## film of Re(0001) on PdCoO2(01−11) (delafossite structure)
ML-r2SCAN+rVV10 results
remark: this method failed a lab check
work of separation: 3.10 J/m²

## orthorhombic U7Fe4B6Pt6C6 [#62]
ML-r2SCAN results
formation energy: -0.52 eV/atom

## crystalline TiVN2/a-Al2O3 interface
ML-r2SCAN results
remark: a learned potential made the glass
unrelaxed work of separation: 1.15 J/m²

## ZnI2 [P-3m1]
ML-r2SCAN+U+rVV10 results
estimated band gap: 2.59 eV

## Mn2Mo4Ga3C3 [C2/c]
ML-r2SCAN results
plasma frequency: 2.49 eV

## Li3GaF6 [P21/c], (10-1) surface, from the bulk band edges
ML-r2SCAN results
ionization potential: 9.85 eV

## amorphous W91Nb9 oxide
ML-r2SCAN results
remark: a learned potential made the glass
static dielectric constant: 12.9

## amorphous La–Ti–Mg–B–O (11.6 at.% La, 10.8 at.% Ti, 10.4 at.% Mg, 7.2 at.% B and 60.1 at.% O)
ML-r2SCAN results
remark: a learned potential made the glass
static dielectric constant: 17.6

## Nd2MgSe4 [Fd-3m], interstitial H
an ML model of the study of a defect (r2SCAN+rVV10, against HSE06's band edges) results
remark: further charges may be stable
defect's formation energy in mid-gap, under the growth that favours it: 1.29 eV

## tetragonal SnSiSe [#129]
ML-HSE06 results
estimated band gap: 0.00 eV

## monoclinic LaAc4Pt4 intermetallic [#12]
ML-r2SCAN results
plasma frequency: 3.39 eV

## Mg3HfTi2N6 [C2/m]
ML-r2SCAN results
electron effective mass: 0.47 m_e

## orthorhombic La5Ge3N9 [#41], (100) face
ML-r2SCAN results
ionization potential: 3.23 eV

## Al15Ru8Pt8Si [F-43m]
ML-r2SCAN results
estimated band gap: 0.00 eV

## Sc3Bi/a-ZrO2 interface
ML-r2SCAN results
remark: a learned potential made the glass
unrelaxed work of separation: 3.63 J/m²

## Sr3SnSe4 [Pm-3m]
ML-r2SCAN+rVV10 results
shear modulus: 29.3 GPa

## rhombohedral AgP3Se6 [#146], (11-20) face, from the bulk band edges
ML-r2SCAN results
ionization potential: 5.71 eV

## GaP(001)–LaIr5 interface
ML-r2SCAN with HSE06 band edges results
remark: this method failed a lab check
electron barrier: 1.11 eV

## monoclinic La2SSe2 [#14], at 300 K
ML-r2SCAN results
isotopically pure lattice thermal conductivity: 1.91 W/(m K)

## amorphous Si–Nb–O–N (34.1 at.% Si, 3.8 at.% Nb, 31.1 at.% O and 31.1 at.% N)
ML-r2SCAN+rVV10 results
remark: a learned potential made the glass
Young's modulus: 154 GPa

## 3C-SiC(001)–RhBi2 interface
ML-r2SCAN results
interface energy: 1.35 J/m²

## orthorhombic sodium indium antimonide NaInSb4 [#58], V_In center
ML-r2SCAN with HSE06 band edges results
remark: further charges may be stable
transition level above valence band (+1/0): 0.26 eV

## monoclinic lithium manganese vanadium sulfide Li2MnV2S6 [#12]
ML-r2SCAN results
hole mass: 1.85 m_e

## In0.125Al0.1875Ga0.6875As0.1875Sb0.8125/In0.5Ga0.5P on GaP(001)
ML-HSE06 with spin–orbit coupling results
remark: this method failed a lab check
hole barrier from the first layer into the second: 1.48 eV

## amorphous Y–Zr–Nb–O (17.3 at.% Y, 12 at.% Zr, 6 at.% Nb and 64.8 at.% O)
ML-r2SCAN results
remark: a learned potential made the glass
static dielectric constant: 21.9

## orthorhombic AuScGeS3 [#63], (111) face
ML-r2SCAN results
ionization potential: 5.34 eV

## monoclinic Sc3O4F [#9]
ML-r2SCAN results
hole mass: 3.4 m_e

## orthorhombic SrSc4InNi10 intermetallic [#38]
ML-r2SCAN results
shear modulus: 47.8 GPa

## tetragonal sodium hexachlorozirconate [#136], (211) face
ML-r2SCAN+rVV10 results
surface energy: 0.25 J/m2

## amorphous Al57Ta34Si6Sr3 oxide
ML-r2SCAN results
remark: a learned potential made the glass
estimated gap with tail states: 3.88 eV

## AlGaN2(10-10)–Mo2B interface
ML-r2SCAN with HSE06 band edges results
remark: this method failed a lab check
electron barrier: 1.67 eV

## rhombohedral Sn3Sb2SCl4 [#160], (0001) face
ML-r2SCAN+rVV10 results
surface energy: 0.13 J/m2